# Properties predicted by machine learning for materials that may not exist (not simulated directly)

[ML-DFT (r2SCAN)] tetragonal Ge2TiW3 in P4mm, tetragonal: states at Fermi level = 0.418 per eV per atom
[ML-DFT (r2SCAN)] rhombohedral PdZn16Zr2 in R3m, rhombohedral: interband ε2 (1.5 eV) = 24.1
[ML-DFT (r2SCAN)] Au3Ga2Cr3 in Immm: highest plasma frequency = 4.50 eV
[ML-r2SCAN+rVV10] Zr4TiC5 in R-3m: permittivity at 633 nm (ε1) = 3.3